| crystal | symmetry | case | functional | result |
|---|---|---|---|---|
| Na4MgWO6 | Cmc21 | O migration by the vacancy mechanism, charge: -2, path: the easiest | ML-r2SCAN on a learned potential's paths | migration barrier 0.96 eV |
| Dy4ScGe12Rh3 | I4mm | - | ML-DFT-r2SCAN | shear modulus 46.1 GPa |